Surrogate-model predictions

When C on N's site next to C on N's site in β-Si3N4 [P63/m] is calculated with ML-estimated DFT-HSE06 (remark: shallow levels aren't counted), the transition level above valence band (+1/0) is 1 eV.

When Ca on Ge's site next to Sn on Ge's site in zinc-blende SiGe [F-43m] (an ordered alloy) is calculated with estimated DFT-HSE06 (remark: shallow levels aren't counted), the transition level above valence band (-1/-2) is 0.64 eV.

When Na_{Si}–Liᵢ in α-quartz silicon dioxide is calculated with ML-estimated DFT-HSE06 (remark: shallow levels aren't counted), the transition level above valence band (-1/-2) is 3.69 eV.

We ran ML-DFT-HSE06 on Ga on C's site next to interstitial N in 4H-SiC [P63mc] (remark: shallow levels aren't counted) and found that its transition level above valence band (0/-1) is 2.29 eV.

When Si on O's site next to interstitial H in HfO2 [Pca21] is calculated with estimated DFT-HSE06 (remark: shallow levels aren't counted), the transition level above valence band (-1/-3) is 4.67 eV.

We ran estimated DFT-HSE06 on C_{Al}–Sr_{Al} in sapphire (aluminum oxide) (remark: shallow levels aren't counted) and found that its transition level above valence band (-1/-2) is 5.46 eV.

We ran ML-estimated DFT-HSE06 on interstitial vanadium next to the Zn self-interstitial in B4 zinc(II) oxide (remark: shallow levels aren't counted) and found that its transition level above valence band (+4/+3) is 1.19 eV.

We ran ML-DFT-HSE06 on S_{O}–Kᵢ in anatase titania [#141] (remark: shallow levels aren't counted) and found that its transition level above valence band (+8/+7) is 0.52 eV.

When In on Al's site next to interstitial Cl in wurtzite AlN [P63mc] is calculated with ML-DFT-HSE06 (remark: shallow levels aren't counted), the transition level above valence band (0/-1) is 3.14 eV.

We ran ML-estimated DFT-HSE06 on Ca_{Sn}–F_{O} in tetragonal rutile stannic oxide (remark: shallow levels aren't counted) and found that its transition level above valence band (+1/0) is 0.58 eV.

When Zn_{Al}–Oᵢ in rhombohedral LAO [#167] is calculated with ML-predicted DFT-HSE06 (remark: shallow levels aren't counted), the transition level above valence band (+1/0) is 0.81 eV.

When Be_{Y}–Nb_{Y} in cubic yttria is calculated with ML-predicted DFT-HSE06 (remark: shallow levels aren't counted), the transition level above valence band (-1/-2) is 5.42 eV.